Values estimated by a neural network.

| Formula | Symmetry | Theory | Result |
|---|---|---|---|
| NiTi4O9 | P3 | ML-r²SCAN | maximum effective transverse piezoelectric coefficient e31,f 0.53 C m⁻² |
| triclinic I1 Lu1 O49 Ti14 Zr10 | P-1, #2 | ML-r2SCAN+rVV10 | hole effective mass along c 5.4 mₑ |